## CuAuIn2Te4 (I-42m, tetragonal)
ML-r2SCAN+rVV10 results
bulk elastic modulus: 50.9 GPa

## non-crystalline 67La2O3·16.5Y2O3·16.5HfO2
ML-r2SCAN with HSE06's shift results
remark: a learned potential made the glass; this method failed a lab check
predicted optical band gap E_g from the Tauc plot: 5.03 eV

## non-crystalline Al11Se89
ML-HSE06 results
remark: a learned potential made the glass
predicted E_g (without band tails): 2.07 eV

## CuZn(110) on LiGaO2(010) (β-NaFeO2 structure)
ML-r2SCAN+rVV10 with HSE06 band edges results
n-type barrier height: 1.66 eV

## Sr3Ga2O6 (I4/mmm, tetragonal), neutral missing oxygen atom, oxygen-rich environment
ML-r2SCAN results
defect formation enthalpy ΔH_f: 4.64 eV

## LiNdCl4 (I41/a, tetragonal)
ML-HSE06 results
remark: 4f levels left out
predicted band-gap energy: 5.92 eV

## HfAl3/InAs (001) Schottky contact
ML-r2SCAN with HSE06 band edges results
remark: this method failed a lab check
n-type barrier height: -0.49 eV

## Ra3CeSe7 (Imm2, orthorhombic)
ML-r2SCAN+rVV10 results
bulk elastic modulus: 38.5 GPa

## C6H15NO4 (P-3), O vacancy
ML-r2SCAN with HSE06 band edges results
remark: further charges may be stable
(+/0) donor level above the valence band: 2.10 eV

## ordered Mg0.25Zn0.75S (Pmc21, orthorhombic)
ML-r2SCAN results
formation energy from the elements: -1.15 eV atom⁻¹

## amorphous Ti64Nb27Al9 oxide
ML-r2SCAN+rVV10 results
remark: a learned potential made the glass
E_form: -3.15 eV atom⁻¹

## AlN (0001)A/BeAl2O4 (100) heterojunction
ML-r2SCAN+rVV10 with HSE06 band edges results
band offset VBM(film) − VBM(substrate): 1.15 eV

## PbTiO3/BaHf0.25Ge0.75O3 heterojunction on LaScO3(001)
an ML model of a dielectric-dependent hybrid + SOC results
remark: this method failed a lab check
band offset VBM(first layer) − VBM(second layer): 1.11 eV

## Th3P4-type La3Te4 (211)
ML-r2SCAN+rVV10 results
electron work function: 3.26 eV

## Hf2ON2 (I4/mmm), Nb on Hf's site
ML-HSE06 results
remark: further charges may be stable
(+/0) donor level above the valence band: 2.46 eV

## AgAlSeS (Cc, monoclinic), nitrogen on the sulfur site
ML-r2SCAN with HSE06 band edges results
remark: further charges may be stable
(0/−) acceptor level above the valence band: 0.64 eV